ML estimates (not calculations)

BaNdMn₂O₅ (P4/mmm) by ML-r2SCAN+U -> reflectance (λ = 550 nm) 8.7 %
Sr₂FeAl₃ (P6₃/mmc) by ML-r²SCAN -> reflectance (λ = 550 nm) 52.8 %
Au₂RuSe₃ (P6₃/mmc) by ML-r2SCAN+rVV10 -> reflectance (λ = 550 nm) 42.4 %
NdFe2P2 (I4/mmm) by ML-r²SCAN -> reflectance (λ = 550 nm) 47.2 %
Y₁₂Sn₆In (Im3̄) by ML-r²SCAN -> reflectance (λ = 550 nm) 49.0 %
SrRh₆Sb₃As (P6̄m2) by ML-r²SCAN -> reflectance (λ = 550 nm) 52.3 %
VNbSi4 (C2/m) by ML-r²SCAN -> reflectance (λ = 550 nm) 47.0 %
LiVB₄ (Immm) by ML-r²SCAN -> reflectance (λ = 550 nm) 44.5 %
SrCoSi2Pt (Pm) by ML-r²SCAN -> reflectance (λ = 550 nm) 46.3 %
Mg₂RhPt (P4/mmm) by ML-r²SCAN -> reflectance (λ = 550 nm) 64.5 %
Ba₃IrTe₂O₉ (P3̄m1) by ML-r²SCAN -> reflectance (λ = 550 nm) 21.4 %
ScMnFe6 (R-3m) by ML-r²SCAN -> reflectance (λ = 550 nm) 55.4 %